Calculated results with some random noise added

## monoclinic ZrO2 in P21/c, nearest-neighbour pair of Ga at a site normally held by Zr and Ti at a site normally held by Zr
approximate HSE06 results
transition level for 0/-1 relative to the VBM: 0.95 eV

## 2H-WS2 in P63/mmc, substitutional C on the S sublattice paired with Nb in place of one W atom
approximate HSE06 results
binding energy of the neutral pair: -0.42 eV

## α-Al2O3, C on Al's site next to La on Al's site
approximate HSE06 results
binding energy (positive if they attract) (between neutral defects): 0.74 eV

## In0.5Ga0.5As, with In and Ga in alternate (001) planes (the real alloy is mostly random), first-neighbour pair formed by the V_Ga defect and Be occupying one Ga site
approximate HSE06 results
remark: Be_Ga–v_Ga(-1) can rearrange into a lower defect; Be_Ga–v_Ga can rearrange into a lower defect; v_Ga can rearrange into a lower defect
pair binding energy (Be_Ga(-1) + v_Ga(-1) + h⁺ → Be_Ga–v_Ga(-1)): 0.19 eV

## wurtzite GaN, magnesium in place of one gallium atom beside a fluorine atom occupying a nitrogen site
approximate HSE06 results
stabilization energy of the pair in F_N(0) + Mg_Ga(-1) → F_N–Mg_Ga(-1): 0.58 eV

## 4H-SiC in P63mc, B on Si's site next to N on C's site
approximate HSE06 results
binding energy (attraction positive) for B_Si(-1) + N_C(+1) → B_Si–N_C(0): 0.36 eV

## m-HfO2, Al on Hf's site next to a vacancy of O
approximate HSE06 results
remark: at or just beyond a band edge in HSE06
thermodynamic charge transition level (-2/-3) from the valence band: 6.32 eV

## ZnTe in F-43m, +3 state of the interstitial Al atom, zinc-blende
approximate r2SCAN results
remark: In r2SCAN a form with the displaced host atom further from the guest, or the host further rearranged, lies up to 0.5 eV below the lowest compact form
rate-limiting migration barrier (in all three dimensions): 0.79 eV

## Si in Fd-3m, interstitial Zn in charge state +2, diamond-cubic
approximate r2SCAN results
hopping barrier for long-range diffusion (in all three dimensions): 0.25 eV

## hafnon, HfSiO4, diffusing Mn interstitials in charge state 0, unpaired electrons: 3
approximate r2SCAN results
rate-limiting migration barrier (along [0 0 1]): 0.04 eV

## InGaZnO4 in P2/m, Al_Ga-O_i pair, an ordered alloy
approximate HSE06 results
(+2/+1) level measured from the valence band maximum: 0.52 eV

## bixbyite In2O3, nearest-neighbour pair of substitutional Ga on the In site and one Ge atom in place of a host In atom
approximate HSE06 results
binding energy when E_F lies at the host's own trapped hole's level: -0.34 eV

## SiGe, ordered as zinc blende (the real alloy is random), single Si vacancy next to the C_Si substitutional defect
approximate HSE06 results
remark: C_Si–v_Si(0) can rearrange into a lower defect; C_Si–v_Si can rearrange into a lower defect; C_Si(0) can rearrange into a lower defect
charge-conserving binding energy for C_Si(0) + v_Si(0) → C_Si–v_Si(0): 0.2 eV

## β-Ga2O3, S in place of one O atom paired with Zn on the Ga site
approximate HSE06 results
+3/+1 thermodynamic level below the CBM: 2.37 eV

## β-Si3N4, P on Si's site next to interstitial O
approximate HSE06 results
remark: the host may rearrange around P_Si–O_i(-3); the host may rearrange around O_i(-2)
reaction energy gain for P_Si(-1) + O_i(-2) → P_Si–O_i(-3): 0.14 eV

## HfZrO4 in Pc, complex of a Sc_Hf substitution and Ta in place of one Hf atom, an ordered alloy
approximate HSE06 results
remark: some electrons of Sc_Hf–Ta_Hf(-5) may be the host's own; some electrons of Ta_Hf(-4) may be the host's own
pair binding energy for a Fermi level at the conduction band's bottom: -0.34 eV